Rough figures, taken from calculations and perturbed at random

One F atom in an interstitial position in the first coordination shell of Pt occupying one Si site in Si-I was studied in approximate HSE06, where its E(+1/0) − E_VBM equals 0.4 eV.